Surrogate-model predictions

surrogate HSE06 run on 4H-SiC, complex of a Te atom occupying a Si site and a N atom at an interstitial site finished: fixed-charge binding energy for Te_Si(+2) + N_i(0) → Te_Si–N_i(+2) = -0.18 eV
ML-estimated HSE06 run on monoclinic HfO2, Y on Hf's site next to interstitial Ni finished: binding energy (positive if they attract) (Y_Hf(-1) + Ni_i(-1) → Y_Hf–Ni_i(-2)) = 0.06 eV